Estimated by a model fitted to DFT

| formula | space group | system | method | result |
|---|---|---|---|---|
| InP | - | K interstitial defect paired with Ga replacing P (K_{i}–Ga_{P}) | ML-hybrid DFT (HSE06) | pair binding energy (energy cost of separating the pair) for Ga_{P}^{0} + K_{i}^{+1} → (Ga_{P}–K_{i})^{+1} 0.3 eV |
| o-HfO2 | Pca2_1, no. 29 | Zr replacing Hf paired with Ag replacing Hf (Zr_{Hf}–Ag_{Hf}) | ML-estimated hybrid DFT (HSE06) | pair binding energy (energy cost of separating the pair) for Fermi level in the middle of the gap 0.1 eV |
| wurtzite ZnO | P63mc | Na on Zn's site next to interstitial N | ML-predicted hybrid DFT (HSE06) | pair binding energy (energy cost of separating the pair) for Fermi level at the conduction band minimum -0.34 eV |
| baddeleyite (ZrO2) | - | C interstitial defect paired with F replacing O (C_{i}–F_{O}) | ML-predicted hybrid DFT (HSE06) | pair binding energy (energy cost of separating the pair) for F_{O}^{+1} + C_{i}^{+1} → (F_{O}–C_{i})^{+2} -0.07 eV |
| beta-Si3N4 | - | Na interstitial defect paired with Zr replacing Si (Na_{i}–Zr_{Si}) | estimated hybrid DFT (HSE06) | pair binding energy (energy cost of separating the pair) for Zr_{Si}^{0} + Na_{i}^{+1} → (Zr_{Si}–Na_{i})^{+1} 0.25 eV |
| 4H-SiC | P63mc | Ge on Si's site next to In on C's site | estimated hybrid DFT (HSE06) | pair binding energy (energy cost of separating the pair) for Ge_{Si}^{0} + In_{C}^{-1} → (Ge_{Si}–In_{C})^{-1} -0.1 eV |
| diamond (C) | - | Co interstitial defect paired with substitutional S (Co_{i}–S_{C}) | ML-hybrid DFT (HSE06) | pair binding energy (energy cost of separating the pair) for S_{C}^{+1} + Co_{i}^{+1} → (S_{C}–Co_{i})^{+2} -0.87 eV |
| alpha-Al2O3 | R-3c | Ta on Al's site next to Y on Al's site | surrogate hybrid DFT (HSE06) | pair binding energy (energy cost of separating the pair) for Ta_{Al}^{-2} + Y_{Al}^{0} → (Ta_{Al}–Y_{Al})^{-2} 0.83 eV |